Machine-learning estimates for possibly hypothetical materials

Sc₃ZnB₃Ge₂ (P-62m)
functional: ML-r2SCAN
ε<sub>2</sub> at 2 eV excluding the intraband (Drude) term: 17

BaHBr (P4/nmm)
functional: ML-r²SCAN+SOC
valence-band spin-splitting constant: 0.000 eV Å

Na<sub>2</sub>HF (R-3m, rhombohedral)
functional: ML-r2SCAN
ab-plane effective electron mass: 0.6 mₑ

MgBeF<sub>4</sub>(100) (Pnma, orthorhombic), from the bulk band edges
functional: ML-HSE06
EA: 1.3 eV